Note: every value here is a machine-learned estimate of the named method's result; none was calculated or measured. Some random noise has been added.

Density functional theory with surrogate HSE06 puts the binding energy for neutral defects (energy released on pairing) for a Cr–S defect pair (Cr_i–S_i) in baddeleyite (ZrO2) at 3.50 eV.
The binding energy E<sub>b</sub> (neutral pair from neutral constituents, isolated defects minus complex) for Ge on Zr's site next to P on O's site in monoclinic ZrO2 (P21/c), according to surrogate HSE06, is 1.0 eV.
The table lists the surrogate HSE06 binding energy (positive if they attract) (between neutral defects) for Sb on O's site next to interstitial B in hexagonal La2O3 (P-3m1) as 4.8 eV.
When P on O's site next to Ru on Ti's site in tetragonal SrTiO3 (I4/mcm) is treated with surrogate HSE06, the E_bind (energy cost of separating the pair) for neutral pair from neutral constituents is about 2.0 eV.
